These calculated values have been blurred a little, so none is exact

When interstitial iron (Fe_i) diffusion in ZnO (zinc oxide) (charge state +2, unpaired electrons: 4) is calculated with approximate DFT-r2SCAN, the migration energy in the (0 0 1) plane is 0.07 eV.
When sulfur incorporated on the nitrogen sublattice adjacent to gallium incorporated on the aluminum sublattice in AlN (aluminum nitride) is calculated with approximate DFT-HSE06, the binding energy Eb (positive = bound) for EF at the CBM is -0.04 eV.
When silicon incorporated on the hafnium sublattice adjacent to indium incorporated on the hafnium sublattice in monoclinic hafnium oxide in P2_1/c is calculated with approximate DFT-HSE06 (remark: some electrons of In_Hf–Si_Hf(-3) may be the host's own; some electrons of Si_Hf(-2) may be the host's own), the binding energy Eb (positive = bound) for In_Hf^-1 + Si_Hf^-2 -> (In_Hf-Si_Hf)^-3 is -0.1 eV.
We ran approximate DFT-r2SCAN on interstitial carbon (C_i) diffusion in ZnTe (zinc telluride) (charge state -2) and found that its E_mig for 3D diffusion is 0.93 eV.
When oxygen incorporated on the arsenic sublattice adjacent to beryllium incorporated on the aluminum sublattice in AlAs (aluminum arsenide) is calculated with approximate DFT-HSE06, the binding energy Eb (positive = bound) for Be_Al^-1 + O_As^+1 -> (Be_Al-O_As)^0 is 1.36 eV.
When Ni migration by the interstitial mechanism in CaF2 in Fm-3m (fluorite-type, charge +2, unpaired electrons: 2) is calculated with approximate DFT-r2SCAN, the E_mig for 3D diffusion is 2.12 eV.
When gallium incorporated on the indium sublattice adjacent to aluminum incorporated on the indium sublattice in bixbyite indium oxide in Ia-3 is calculated with approximate DFT-HSE06, the binding energy Eb (positive = bound) for neutral defects is 0.18 eV.
When phosphorus incorporated on the carbon sublattice adjacent to fluorine incorporated on the carbon sublattice in 4H-silicon carbide in P6_3mc is calculated with approximate DFT-HSE06, the binding energy Eb (positive = bound) for F_C^0 + P_C^+1 -> (F_C-P_C)^+1 is 1.28 eV.
When the hydrogen interstitial adjacent to sulfur incorporated on the oxygen sublattice in α-quartz silica in P3_221 is calculated with approximate DFT-HSE06, the binding energy Eb (positive = bound) for EF at midgap is 0.45 eV.
When the phosphorus vacancy adjacent to tellurium incorporated on the phosphorus sublattice in GaP (gallium phosphide) is calculated with approximate DFT-HSE06 (remark: Te_P–v_P can rearrange into a lower defect; v_P can rearrange into a lower defect), the binding energy Eb (positive = bound) for neutral defects is 2.4 eV.
When the molybdenum vacancy adjacent to tantalum incorporated on the molybdenum sublattice in 2H-molybdenum disulfide is calculated with approximate DFT-HSE06, the (-1/-2) defect level above the top of the valence band is 1.34 eV.
When diffusion of yttrium-site scandium via yttrium vacancies in bixbyite yttrium oxide (charge state -3) is calculated with approximate DFT-r2SCAN, the E_mig for 3D diffusion is 2.92 eV.
When Sb on Si's site next to interstitial O in zinc-blende SiGe in F-43m (an ordered alloy) is calculated with approximate DFT-HSE06, the binding energy Eb (positive = bound) for neutral defects is -0.16 eV.
We ran approximate DFT-HSE06 on hafnium incorporated on the gallium sublattice adjacent to fluorine incorporated on the oxygen sublattice in beta-gallium oxide in C2/m and found that its binding energy Eb (positive = bound) for F_O^+1 + Hf_Ga^+1 -> (F_O-Hf_Ga)^+2 is -1.18 eV.
When interstitial oxygen (O_i) diffusion in InP (indium phosphide) (charge state 0) is calculated with approximate DFT-HSE06, the E_mig for 3D diffusion is 1.91 eV.
When Br migration by the interstitial mechanism in LiTaO3 in R3c (rhombohedral, charge +1) is calculated with approximate DFT-r2SCAN, the Em along [1 2 -1] is 1.34 eV.
When diffusion of silver-site gold via silver vacancies in Ag (silver) is calculated with approximate DFT-r2SCAN, the E_mig for 3D diffusion is 0.52 eV.
When sulfur incorporated on the nitrogen sublattice adjacent to magnesium incorporated on the boron sublattice in c-boron nitride is calculated with approximate DFT-HSE06, the binding energy Eb (positive = bound) for neutral defects is 5.64 eV.
When Al on Hf's site next to a vacancy of O in HfZrO4 in Pc (an ordered alloy) is calculated with approximate DFT-HSE06, the binding energy Eb (positive = bound) for Al_Hf^-1 + V_O^+2 -> (Al_Hf-V_O)^+1 is 1.59 eV.
We ran approximate DFT-HSE06 on silicon incorporated on the gallium sublattice adjacent to lithium incorporated on the zinc sublattice in InGaZnO4 (IGZO) in P2/m (ordered arrangement of the alloy atoms) and found that its (+1/0) defect level below the bottom of the conduction band is 2.6 eV.
When silicon incorporated on the aluminum sublattice adjacent to carbon incorporated on the oxygen sublattice in alpha-alumina is calculated with approximate DFT-HSE06, the (0/-1) defect level above the top of the valence band is 4.63 eV.
When diffusion of silicon-site boron via silicon vacancies in Si (silicon) (charge state 0, unpaired electrons: 1) is calculated with approximate DFT-HSE06, the E_mig for 3D diffusion is 2.71 eV.
When the selenium vacancy adjacent to indium incorporated on the zinc sublattice in ZnSe (zinc selenide) is calculated with approximate DFT-HSE06, the binding energy Eb (positive = bound) for In_Zn^+1 + V_Se^0 + 2 e⁻ -> (In_Zn-V_Se)^-1 is 2.26 eV.
When the oxygen vacancy adjacent to aluminum incorporated on the lanthanum sublattice in hexagonal lanthanum oxide is calculated with approximate DFT-HSE06, the (+2/+1) defect level above the top of the valence band is 3.75 eV.
When substitutional sulfur in cubic diamond (carbon) is calculated with approximate DFT-HSE06, the (+1/0) defect level above the top of the valence band is 4.04 eV.
When a gallium-on-arsenic antisite adjacent to carbon incorporated on the arsenic sublattice in GaAs (gallium arsenide) is calculated with approximate DFT-HSE06, the binding energy Eb (positive = bound) for EF at the VBM is 0.56 eV.
We ran approximate DFT-HSE06 on gallium incorporated on the tin sublattice adjacent to gallium incorporated on the tin sublattice in rutile tin dioxide in P4_2/mnm and found that its (0/-1) defect level above the top of the valence band is 0.53 eV.
We ran approximate DFT-HSE06 on fluorine incorporated on the oxygen sublattice adjacent to fluorine incorporated on the oxygen sublattice in monoclinic zirconia (remark: at or just beyond a band edge in HSE06) and found that its (0/-1) defect level above the top of the valence band is 5.31 eV.
We ran approximate DFT-HSE06 on the nitrogen vacancy adjacent to scandium incorporated on the gallium sublattice in GaN (gallium nitride) and found that its (+2/+1) defect level above the top of the valence band is 0.78 eV.
When interstitial hafnium (Hf_i) diffusion in wurtzite beryllium oxide (charge state +4) is calculated with approximate DFT-r2SCAN, the migration energy in the (0 0 1) plane is 2.16 eV.
When the hydrogen interstitial adjacent to substitutional silicon in Ge (germanium) is calculated with approximate DFT-HSE06, the binding energy Eb (positive = bound) for neutral defects is 0.59 eV.
We ran approximate DFT-HSE06 on the hydrogen interstitial adjacent to the hydrogen interstitial in anatase (titanium dioxide) and found that its binding energy Eb (positive = bound) for H_i^+1 + H_i^+1 -> (H_i-H_i)^+2 is 0.41 eV.